Estimates, from a fitted model

For each compound: ML-estimated formation enthalpy [eV/atom]; ML-estimated average volume per atom [Å³]; ML-estimated total thermal conductivity [W/(m K)]; ML-estimated compression modulus [GPa]
InSCl -1.04 24.8 1.97 24
Al4Ce -0.39 20.6 21.9 78
CaO2 -2.26 12.15 5.5 110
Cs3GaSe3 (P21/c) -1.31 38.6 0.53 15
Gd3Re -0.11 27.2 5.9 57
Na2PtF6 -2.27 12.99 1.81 34
CaP2 -0.87 20.9 2.90 50
K3ScBr6 (P21/c) -2.02 33.9 0.81 15